Rough figures, taken from calculations and perturbed at random.

Evaluating the free energy of segregation to grain boundaries for a solid solution of lead in iridium at a temperature of 750 K with approximate r²SCAN gives about -1.23 eV.
Question: For the β-Ga1.5Al0.5O3/β-In0.5Al1.5O3 interface grown on β-AlGaO3(001) (remark: this method failed a lab check: barrier for holes), what is the hole barrier from the first layer into the second in approximate dielectric-dependent hybrid + spin-orbit coupling? Answer: 0.25 eV.
The binding energy (positive if they attract) (between neutral defects) for an O–O defect pair (O_P–O_P) in zincblende GaP (No. 216) (remark: the host may rearrange around O_P–O_P(0)), according to approximate HSE, is 1.93 eV.
Result for the Ge/Zn0.6875Mg0.3125S0.625Te0.375 interface grown on Ge(110) (remark: this method failed a lab check: barrier for electrons), approximate HSE06 + spin-orbit coupling level, electron barrier from the first layer into the second: about 0.34 eV.
The approximate r²SCAN lowest energy found relative to the nearest pair (charge -1, 3.92 Å apart) for a F–Mg defect pair (F_O–Mg_Hf) in monoclinic HfO2 (No. 14) is 0.60 eV.
This section concerns the interface between amorphous Ca0.8Hf0.2O1.2 and SiGe3 (remark: a learned potential made the glass; this method failed its lab check), whose electron barrier in approximate r²SCAN with hybrid band edges is about 1.68 eV.
For the binding energy (positive if they attract) (between neutral defects) for Ga on Zr's site next to Ta on Zr's site in monoclinic ZrO2 (P21/c), the approximate HSE value is 3.87 eV.
The entry for Ta migration by the vacancy mechanism in Cu (Fm-3m, fcc, on Cu's site, paired with a vacancy of Cu) records the approximate r²SCAN solute-vacancy binding energy (positive if they attract) as about 0.1 eV.
For the activation energy of diffusion of Au migration by the vacancy mechanism in Ir (Fm-3m, fcc, on Ir's site, paired with a vacancy of Ir), approximate r²SCAN yields 3.9 eV.
The approximate r²SCAN result for the segregation energy per defect of the Ir Σ5(310) grain boundary with S at interstitial site 1 is -1.55 eV.
If approximate r²SCAN is used for Ga in Pd at 650 K, the resulting segregation energy at the deepest site is about -0.48 eV.
The approximate HSE number for the binding energy (positive if they attract) (between neutral defects) of a Hf–vacancy defect pair (Hf_Al–V_La) in rhombohedral perovskite LaAlO3 (remark: the host may rearrange around Hf_Al–v_La(0)) is about 5.74 eV.
With approximate r²SCAN+rVV10 with HSE06 band edges, the valence offset (film less substrate) for P-4m2 InGaP2(001) [zincblende (100)] on Pnma Sr2Si(001) is -0.60 eV.
For the binding energy (positive if they attract) (Ga_As(-2) + Li_i(+1) → Ga_As–Li_i(-1)) for a Ga–Li defect pair (Ga_As–Li_i) in zincblende GaAs (No. 216), the approximate HSE value is about 0.8 eV.
Approximate HSE06 + spin-orbit coupling predicts the electron barrier from the first layer into the second for the Al0.625In0.375As/In0.3125Al0.5625Ga0.125As0.0625P0.9375 interface grown on GaAs(110) to be -0.08 eV.
Approximate r²SCAN+rVV10 unrelaxed work of separation for SnS2 monolayer supported on graphite: 0.45 J/m².
At the approximate HSE level, the transition level above valence band (+2/0) for an O monovacancy in zircon-type ZrSiO4 is about 3.36 eV.
Approximate HSE puts the transition level above valence band (+2/+1) for a P–C defect pair (P_C–C_i) in 4H-SiC at 1.80 eV.
